Surrogate-model predictions

Formula & Space group & System & Functional & Remark & Transition level ε(0/2-) measured down from the CBM [eV] \\
\hline
HfO2 & Pca21 & Y on Hf's site next to interstitial N & estimated hybrid DFT (HSE06) & shallow levels aren't counted & 3.3 \\